Predictions of a model fitted to DFT for known or invented materials:

compound & space group & case & theory & remark & charge-state -1 formation energy (E$_{F}$ at the VB maximum) [eV] \\
\hline
CsDyS$_{4}$ & P4/nbm, tetragonal & Bi replacing S, at the chemical potential limit most favorable to the defect & ML-r2SCAN+rVV10 with HSE06 band edges & further charges may be stable & 3.7 \\
Cu$_{2}$In$_{2}$PoS$_{3}$ & C2, monoclinic & vacancy on the Cu sublattice, at the chemical potential limit most favorable to the defect & ML-r2SCAN with HSE06 band edges & further charges may be stable & 0.8 \\
MgBe$_{4}$CN$_{2}$ & R$\bar{3}$m, rhombohedral & Co replacing C, at the chemical potential limit most favorable to the defect & ML-r2SCAN with HSE06 band edges & further charges may be stable & 5.2 \\
K$_{2}$Ca$_{6}$Si$_{4}$Te$_{15}$ & P2/c, monoclinic & O replacing Te, at the chemical potential limit most favorable to the defect & ML-r2SCAN with HSE06 band edges & further charges may be stable & 3.3 \\
AgCuCdSiTe$_{4}$ & I$\bar{4}$, tetragonal & interstitial H, at the chemical potential limit most favorable to the defect & ML-r2SCAN+rVV10 with HSE06 band edges & further charges may be stable & 2.2 \\
Al2O3 & R-3c & Ni on Al's site, in the growth that favours it most & ML-r2SCAN with HSE06 band edges & further charges may be stable & 4.1 \\
Al5C3N & P63/mmc & interstitial H, in the growth that favours it most & ML-r2SCAN with HSE06 band edges & further charges may be stable & 3.5 \\
Re$_{2}$SeS$_{3}$ & P$\bar{1}$, triclinic & Re-on-S antisite defect, at the chemical potential limit most favorable to the defect & ML-r2SCAN+rVV10 with HSE06 band edges & further charges may be stable & 4.4 \\
Zn2ZrO4 & P-4m2 & interstitial H, in the growth that favours it most & ML-r2SCAN with HSE06 band edges & further charges may be stable & 5.4 \\
In$_{2}$S$_{3}$ & R$\bar{3}$m, rhombohedral & In-on-S antisite defect, at the chemical potential limit most favorable to the defect & ML-r2SCAN+rVV10 with HSE06 band edges & further charges may be stable & 3.8 \\
YNbO4 & P2/c & F on O's site, in the growth that favours it most & ML-r2SCAN with HSE06 band edges & further charges may be stable & 5.6 \\
Ag$_{2}$BeSnSe$_{4}$ & I$\bar{4}$2m, tetragonal & Ge replacing Be, at the chemical potential limit most favorable to the defect & ML-r2SCAN+rVV10 with HSE06 band edges & further charges may be stable & 1.8 \\
BeCdSi2As4 & I-4 & P on Si's site, in the growth that favours it most & ML-r2SCAN with HSE06 band edges & further charges may be stable & 3.1 \\
MgGeTe$_{2}$ & R$\bar{3}$m, rhombohedral & Ga replacing Ge, at the chemical potential limit most favorable to the defect & ML-r2SCAN+rVV10 with HSE06 band edges & further charges may be stable & 0.7 \\
HfO2 & P21/c & Hf vacancy, in the growth that favours it most & ML-r2SCAN with HSE06 band edges & further charges may be stable & 8.3 \\
MgSiP$_{2}$ & I$\bar{4}$2d, tetragonal & vacancy on the P sublattice, at the chemical potential limit most favorable to the defect & ML-r2SCAN with HSE06 band edges & further charges may be stable & 4.2 \\
Mg3N2 & Ia-3 & C on N's site, in the growth that favours it most & ML-r2SCAN with HSE06 band edges & further charges may be stable & 3.6 \\
Al2SiO5 & C2/c & interstitial H, in the growth that favours it most & ML-r2SCAN with HSE06 band edges & further charges may be stable & 8.2 \\
Sr$_{3}$AlSb$_{3}$ & Cmce, orthorhombic & Ge replacing Al, at the chemical potential limit most favorable to the defect & ML-r2SCAN+rVV10 with HSE06 band edges & further charges may be stable & 1.7 \\
Ga$_{3}$AlP$_{4}$ & P$\bar{4}$3m, cubic & Co replacing Ga, at the chemical potential limit most favorable to the defect & ML-r2SCAN with HSE06 band edges & further charges may be stable & 2.4 \\
ZnP$_{2}$S$_{6}$ & C2/c, monoclinic & Al replacing Zn, at the chemical potential limit most favorable to the defect & ML-r2SCAN with HSE06 band edges & further charges may be stable & 2.8 \\
PbO & Pbcm & Sr on Pb's site, in the growth that favours it most & ML-r2SCAN+rVV10 with HSE06 band edges & further charges may be stable & 4.2 \\
K3Sb & Fm-3m & interstitial H, in the growth that favours it most & ML-r2SCAN+rVV10 with HSE06 band edges & further charges may be stable & 2.4 \\
BaGe$_{2}$As$_{2}$ & P4$_{2}$mc, tetragonal & C replacing As, at the chemical potential limit most favorable to the defect & ML-r2SCAN+rVV10 with HSE06 band edges & further charges may be stable & 3.1 \\